ZrNi14Sn [P4/mmm, No. 123] by ML-DFT (r2SCAN) -> plasma energy 3.01 eV
V3Pt [Fm-3m, No. 225], (111) surface plane by ML-DFT (PBEsol) -> workfunction 4.07 eV
MgAlO(BO3) [Ccc2, No. 37] by ML-DFT (r2SCAN) -> formation energy per atom -2.94 eV atom⁻¹
Ba2Al2B6O [R-3m, No. 166] by ML-DFT (r2SCAN) -> formation energy per atom -0.69 eV atom⁻¹
AgAlSnS4 [Imma, No. 74] by ML-hybrid DFT (HSE06) -> high-frequency dielectric constant 6.58
K3Ce2Ti4O18 [P-1], (100) surface by ML-r2SCAN+U+rVV10 -> ionization energy 5.49 eV
MgRu2Zn [I4/mmm] by ML-DFT (r2SCAN) -> K_0 158 GPa
Ba3Ti3O8 [C2/m] by ML-DFT (r2SCAN) -> predicted E_g 0.00 eV
Zr2TiNiB5 [P3m1] by ML-DFT (PBEsol) -> electrical resistivity at 300 K 23.3 micro-ohm cm
Hf2Fe2SnP [P-4m2, No. 115] by ML-r2SCAN, quasi-harmonic to first order -> α_V/3 at 300 K (r2SCAN) 8.7 ×10⁻⁶ K⁻¹
Y4RuAg3 [P4/mmm, No. 123], (102) surface plane by ML-DFT (r2SCAN) -> E_surf 1.16 J m-2
amorphous silicon aluminum oxynitride (Al/(Si+Al) = 0.35, N/(N+O) = 0.29) by ML-DFT (r2SCAN) (remark: a learned potential made the glass) -> formation energy -2.35 eV atom⁻¹
In3WO7 [P1, No. 1] by ML-r2SCAN+U -> predicted E_g 1.03 eV
Mn4RhAl [Amm2, No. 38] by ML-DFT (r2SCAN) -> shear modulus G 63 GPa
SiAs4Se8 [C222, No. 21] by ML-r2SCAN+rVV10 -> predicted E_g 1.05 eV
Ge4As2Te7 (0001) covered by SrZrN2 (10-14) by ML-r2SCAN+rVV10 with HSE06 band edges -> valence band offset E_v(SrZrN2) − E_v(Ge4As2Te7) -0.21 eV